H21C21N17O8 (I-42d) by ML-r2SCAN -> electronic permittivity 2.74
Cs2 Ge3 O9 Zr1 (P6₃/m, no. 176), Ba incorporated on the Cs sublattice by ML-r2SCAN with HSE06 band edges (remark: further charges may be stable) -> transition level above valence band (0/-1) 4.94 eV
β-AlIn0.25Ga0.75O3/β-Ga2O3 on β-AlIn0.25Ga0.75O3(−201) by an ML model of a dielectric-dependent hybrid + spin-orbit coupling (remark: this method failed a lab check) -> hole barrier from the first layer into the second -0.04 eV
Ga(010) contact to 1L antimonene by ML-r2SCAN+rVV10 -> unrelaxed work of separation 0.97 J/m²